Surrogate-model predictions

With ML-predicted HSE06, we obtain for the As_Si-Pt_Si pair in zinc-blende SiGe (F-43m) (an ordered alloy) a binding energy of the complex formed via As_Si(+1) + Pt_Si(-1) → As_Si–Pt_Si(0) of 0.33 eV.
Calculations on the nearest-neighbour configuration of Cl substituting for O and the In_Zr substitutional defect in monoclinic ZrO2 (P21/c) with ML-predicted HSE06 yield a reaction energy gain for Cl_O(0) + In_Zr(-1) → Cl_O–In_Zr(-1) of 0.8 eV.